A fitted model's guesses for possibly hypothetical materials (not calculations):

Calculations on LuHfTa2VO10 (space group P-1) with ML-HSE06 hybrid DFT yield a largest atomic moment of 1.56 μB.

With ML-r2SCAN+rVV10, we obtain for Sr3NdRu4O12 (space group Ia-3) (remark: 4f moments left out) a largest atomic moment of 0.93 μB.